KInP (space group C2/m); ML-r²SCAN+rVV10; hole mass 0.81 m_e
Sc2MgGeP4 (space group P3m1); ML-r²SCAN+rVV10; bulk modulus 82 GPa
Ti2Fe4SnSi (space group P4/mmm), at 300 K; ML-r²SCAN+rVV10; isotopically pure lattice thermal conductivity 37 W/(m K)
Sc3Al8Pd8W (space group C2/m); ML-r²SCAN; predicted band gap 0.00 eV
Sr2La5O3N4 (space group I4/mmm); ML-r²SCAN+rVV10; predicted band gap 0.00 eV
amorphous Sb37Sr30As33; ML-r²SCAN with HSE06's shift (remark: a learned potential made the glass; this method failed a lab check); predicted Tauc gap 1.06 eV
Ca2AuZn7 (space group P-4m2); ML-r²SCAN; bulk modulus 66 GPa
Ca3AlSb3 (space group Cmce), interstitial Sb, in the growth that favours it most; ML-r²SCAN+rVV10 with HSE06 band edges (remark: further charges may be stable); formation energy with Fermi level in mid gap 2.16 eV
LiZnAl3Ru4 (space group P3m1), (01-11) surface; ML-r²SCAN+rVV10; surface energy 2.25 J/m2
BaNb2O6 (space group C2/m), at 300 K; ML-r²SCAN; isotopically pure lattice thermal conductivity 3.8 W/(m K)
film of tetragonal MoO2(101) on Pb2O3(10-1); ML-r²SCAN+rVV10 with HSE06 band edges (remark: this method failed a lab check); electron barrier 0.27 eV
a-SiO2/(C,Ga)O_x/a-HfO2 (C:Ga = 75:25 in the interlayer); ML-r²SCAN (remark: a learned potential made the glass; this method failed a lab check; the HfO2 is largely crystalline); threshold shift -0.369 V
Ag2Zr2PdS6 (space group C2/m), at 300 K; ML-r²SCAN; isotopically pure lattice thermal conductivity 1.34 W/(m K)
interface of Ga0.1875Al0.8125As with Al0.1875Ga0.8125As0.25P0.75, strained to GaAs (001); ML-HSE06 + SOC (remark: this method failed a lab check); hole barrier from the first layer into the second -0.15 eV
ZnSiAs2(110)/BaMg2Sb2(0001) junction; ML-r²SCAN+rVV10 with HSE06 band edges; valence offset (film less substrate) -0.12 eV
BiOF(001) with an Y2SiO5(11-1) overlayer; ML-r²SCAN+rVV10 (remark: this method failed a lab check); work of separation 0.91 J/m²